Approximate values: calculated results with some random noise added.

What does approximate DFT (r2SCAN) give for the grain boundary segregation free energy of Nb solute in Ta at 900 K? -0.1 eV.
For Zr solute in Ir at 750 K, the grain boundary segregation free energy at the approximate DFT (r2SCAN) level of theory is -0.9 eV.
Within approximate DFT (r2SCAN), the grain boundary segregation free energy for Bi in Rh at 450 K comes to -0.98 eV.
Within approximate DFT (r2SCAN), the grain boundary segregation free energy for Na solute in Ti at 800 K comes to about -0.17 eV.
Result for I in Au at 900 K, approximate DFT (r2SCAN) level, grain boundary segregation free energy: -0.5 eV.
The value we adopt for the approximate DFT (r2SCAN) grain boundary segregation free energy of S solute in Co at 700 K is -1.4 eV.
Going by approximate DFT (r2SCAN), the grain boundary segregation free energy for Zn solute in Ru at 750 K should be -0.54 eV.
Turning to Co solute in Al at 850 K, the approximate DFT (r2SCAN) grain boundary segregation free energy amounts to about -0.79 eV.
Entry for Y solute in Ir at 450 K: approximate DFT (r2SCAN) grain boundary segregation free energy = about -1.62 eV.
For reference, the approximate DFT (r2SCAN) grain boundary segregation free energy for F solute in Ru at 650 K is -1.8 eV.
Evaluating the grain boundary segregation free energy for Ta solute in hcp Co at 800 K with approximate DFT (r2SCAN) gives about -0.17 eV.
The grain boundary segregation free energy obtained with approximate DFT (r2SCAN) for Se solute in Au at 850 K is -0.37 eV.
The entry for Y solute in hcp Co at 650 K records the approximate DFT (r2SCAN) grain boundary segregation free energy as about -1.3 eV.
Within the approximate DFT (r2SCAN) approximation, the grain boundary segregation free energy for Ti solute in Ni at 900 K takes the value -0.42 eV.
